Estimates, from a fitted model

Each compound, then its ML-estimated bulk modulus [GPa]
Na10MgSn3Sb2As6 is 28.0
In2Mg0.05Cd0.95S4 is 77
P2/m Ba14Cd2In4N7 is 33.8
ordered Sn0.15Si0.85 is 86
NdSb3Se6 is 42.4
Pbca Al2MoBr8 is 9.9
P6/mmm Ni2Ir is 250
NdSi6N9 is 185
CeC is 88
P21/c Li3GdBr6 is 23.2
In0.04Al0.76Co6.32W0.88 is 208
P63/mmc Yb2AlB is 66
SrWO3 is 192
NiCs2SO5 is 32.8
ZrZn2In3 is 74
SrICl is 30.7
Hf7N8 is 252
Mn0.51Co0.49O is 158
TaCrS4 is 47.6
NaSrV3O9 is 48.7
Pbcn Cr2C is 240
SiPtS is 178
Hf0.89Y0.11O1.909 is 190
Sr0.05Eu0.95S is 59